Ca3Cu/a-HfO2 by ML-r2SCAN meta-GGA (remark: a learned potential made the glass; this method failed a lab check) => effective work function 3.3 eV
crystalline HfWC2 on amorphous ZrO2 by ML-r2SCAN meta-GGA (remark: a learned potential made the glass; this method failed a lab check) => effective work function 3.9 eV
largely disordered TaTl/a-HfO2, with 4.5 interfacial O atoms per nm² by ML-r2SCAN meta-GGA (remark: a learned potential made the glass; this method failed a lab check) => effective work function 4.2 eV
Mo3Ta/a-HfSiO4 by ML-r2SCAN meta-GGA (remark: a learned potential made the glass; this method failed a lab check) => effective work function 4.1 eV
Ca3Pt/a-SiO2 by ML-r2SCAN meta-GGA (remark: a learned potential made the glass; this method failed a lab check) => effective work function 3.0 eV
W3Ca on amorphous HfO2 by ML-r2SCAN meta-GGA (remark: a learned potential made the glass; this method failed a lab check) => effective work function 3.3 eV
Hf3Tl/a-HfO2 by ML-r2SCAN meta-GGA (remark: a learned potential made the glass; this method failed a lab check) => effective work function 3.5 eV
Pb3Si/a-HfO2 by ML-r2SCAN meta-GGA (remark: a learned potential made the glass; this method failed a lab check) => effective work function 4.1 eV
PbPt on amorphous Al2O3 by ML-r2SCAN meta-GGA (remark: a learned potential made the glass; this method failed a lab check) => effective work function 4.2 eV
crystalline VC/a-HfO2 by ML-r2SCAN meta-GGA (remark: a learned potential made the glass; this method failed a lab check) => effective work function 4.5 eV
largely disordered AlZr/a-ZrO2 by ML-r2SCAN meta-GGA (remark: a learned potential made the glass; this method failed a lab check) => effective work function 3.7 eV
crystalline PdZr/a-SiO2 by ML-r2SCAN meta-GGA (remark: a learned potential made the glass; this method failed a lab check) => effective work function 3.8 eV
crystalline Cr3Pt/a-ZrO2 by ML-r2SCAN meta-GGA (remark: a learned potential made the glass; this method failed a lab check) => effective work function 4.2 eV
crystalline Nb3Ni/a-Al2O3, with 4.5 interfacial O atoms per nm² by ML-r2SCAN meta-GGA (remark: a learned potential made the glass; this method failed a lab check) => effective work function 4.1 eV
Mo3Pd/a-HfO2 by ML-r2SCAN meta-GGA (remark: a learned potential made the glass; this method failed a lab check) => effective work function 4.0 eV
crystalline WZr/a-ZrO2 by ML-r2SCAN meta-GGA (remark: a learned potential made the glass; this method failed a lab check) => effective work function 3.6 eV
Mg3Hf/a-ZrO2, with 4.5 interfacial O atoms per nm² by ML-r2SCAN meta-GGA (remark: a learned potential made the glass; this method failed a lab check) => effective work function 3.5 eV
OsAu/a-Al2O3 by ML-r2SCAN meta-GGA (remark: a learned potential made the glass; this method failed a lab check) => effective work function 4.8 eV
largely disordered AlMg/a-HfO2, with 7 interfacial O atoms per nm² by ML-r2SCAN meta-GGA (remark: a learned potential made the glass; this method failed a lab check) => effective work function 3.3 eV
largely disordered Ca3Mo/a-HfO2, with 2 interfacial O atoms per nm² by ML-r2SCAN meta-GGA (remark: a learned potential made the glass; this method failed a lab check) => effective work function 3.3 eV
Sb3W on amorphous SiO2 by ML-r2SCAN meta-GGA (remark: a learned potential made the glass; this method failed a lab check) => effective work function 4.5 eV
Hf3Re/a-HfO2 by ML-r2SCAN meta-GGA (remark: a learned potential made the glass; this method failed a lab check) => effective work function 3.5 eV
Os3Ni/a-Al2O3 by ML-r2SCAN meta-GGA (remark: a learned potential made the glass; this method failed a lab check) => effective work function 4.6 eV
NbW on amorphous ZrO2 with 7 O/nm² between them by ML-r2SCAN meta-GGA (remark: a learned potential made the glass; this method failed a lab check) => effective work function 4.2 eV
crystalline Ag3Ti/a-HfO2 by ML-r2SCAN meta-GGA (remark: a learned potential made the glass; this method failed a lab check) => effective work function 3.9 eV
largely disordered TiMn/a-SiO2 by ML-r2SCAN meta-GGA (remark: a learned potential made the glass; this method failed a lab check) => effective work function 3.7 eV
HfSr/a-HfSiO4 by ML-r2SCAN meta-GGA (remark: a learned potential made the glass; this method failed a lab check) => effective work function 3.6 eV
WBa/a-HfSiO4 by ML-r2SCAN meta-GGA (remark: a learned potential made the glass; this method failed a lab check) => effective work function 3.6 eV
crystalline TiRe/a-Al2O3, with 7 interfacial O atoms per nm² by ML-r2SCAN meta-GGA (remark: a learned potential made the glass; this method failed a lab check) => effective work function 4.5 eV
crystalline Zr3TaC4/a-Al2O3, with 2 interfacial O atoms per nm² by ML-r2SCAN meta-GGA (remark: a learned potential made the glass; this method failed a lab check) => effective work function 4.2 eV
largely disordered AuTi/a-ZrO2 by ML-r2SCAN meta-GGA (remark: a learned potential made the glass; this method failed a lab check) => effective work function 3.8 eV
crystalline W3AlN4 on amorphous HfSiO4 with 4.5 O/nm² between them by ML-r2SCAN meta-GGA (remark: a learned potential made the glass; this method failed a lab check) => effective work function 4.8 eV